formula & symmetry & method & absorption of a small sphere in water (700 to 1350 nm) [μm²/μm³] \\
\hline
hexagonal Cr & No. 194 & ML-DFT (r2SCAN) & 3.04 \\
Ca3Cu4In4 & Immm & ML-DFT (r2SCAN) & 4.95 \\
monoclinic La$_{4}$SnGaS$_{2}$ & No. 10 & ML-r2SCAN+rVV10 & 9.2 \\
tetragonal MnZn$_{2}$Ca & No. 123 & ML-DFT (r2SCAN) & 5.40 \\
La2Zr3Zn4Ga & Pmm2 & ML-DFT (r2SCAN) & 4.76 \\
hexagonal Nb$_{3}$GeC$_{2}$ & No. 194 & ML-DFT (r2SCAN) & 3.75 \\
Y3Zn2Cu7Sn4 & R3 & ML-DFT (r2SCAN) & 5.31 \\
Ti2PbC & P63/mmc & ML-DFT (r2SCAN) & 6.01 \\
rhombohedral Sc$_{8}$AsN$_{3}$Te$_{4}$ & No. 166 & ML-DFT (r2SCAN) & 8.33 \\
orthorhombic Y$_{6}$ZnSi$_{2}$ & No. 71 & ML-DFT (r2SCAN) & 5.76 \\
orthorhombic MgGeGa & No. 74 & ML-DFT (r2SCAN) & 3.21 \\
hexagonal TbCr$_{3}$Ge$_{2}$ & No. 194 & ML-DFT (r2SCAN) & 5.13 \\
orthorhombic CuSnTeSe$_{4}$ & No. 74 & ML-DFT (r2SCAN) & 4.50 \\
tetragonal Sc$_{4}$MgRh$_{3}$ & No. 123 & ML-DFT (r2SCAN) & 7.56 \\
monoclinic AgTiTe$_{3}$ & No. 11 & ML-r2SCAN+rVV10 & 6.89 \\
trigonal La$_{3}$Sc$_{2}$InAg$_{6}$ & No. 164 & ML-DFT (r2SCAN) & 6.41 \\
orthorhombic MgPd$_{5}$Al$_{6}$ & No. 71 & ML-DFT (r2SCAN) & 5.46 \\
tetragonal Al$_{2}$Nb$_{2}$In & No. 127 & ML-DFT (r2SCAN) & 4.68 \\
tetragonal BaY$_{4}$In$_{5}$ & No. 123 & ML-DFT (r2SCAN) & 4.59 \\
tetragonal TaNi$_{3}$Zn$_{2}$ & No. 123 & ML-DFT (r2SCAN) & 4.50 \\
orthorhombic Ni$_{4}$SnGePd$_{3}$Au & No. 64 & ML-DFT (r2SCAN) & 4.71 \\
orthorhombic Mg$_{7}$Sc$_{5}$Ga$_{16}$Ge$_{15}$ & No. 47 & ML-DFT (r2SCAN) & 2.79 \\
orthorhombic BaPd$_{6}$Cu$_{6}$ & No. 71 & ML-DFT (r2SCAN) & 5.67 \\
tetragonal YZn$_{6}$Ag$_{3}$Pt$_{3}$Rh & No. 119 & ML-DFT (r2SCAN) & 4.15 \\
orthorhombic La$_{3}$RhSn$_{2}$ & No. 62 & ML-DFT (r2SCAN) & 4.93 \\
YRhPdSi2 & I-4m2 & ML-DFT (r2SCAN) & 5.29 \\
MgRh4Si12 & Im-3 & ML-DFT (r2SCAN) & 5.84 \\
monoclinic Bi$_{2}$Nb$_{2}$Mo & No. 12 & ML-DFT (r2SCAN) & 3.89 \\
tetragonal Mg$_{2}$Pd$_{9}$Sb & No. 123 & ML-DFT (r2SCAN) & 4.39 \\
tetragonal Lu$_{2}$RuAl & No. 123 & ML-DFT (r2SCAN) & 6.08 \\
tetragonal IrGePd$_{6}$ & No. 123 & ML-DFT (r2SCAN) & 3.09 \\
tetragonal Y$_{2}$ScGaN & No. 123 & ML-DFT (r2SCAN) & 2.50 \\